Calculated results with some random noise added

## hexagonal GaN, Ga vacancy paired with Sn on the Ga site
approximate HSE06 results
E(+/0) - E_VBM: 1.03 eV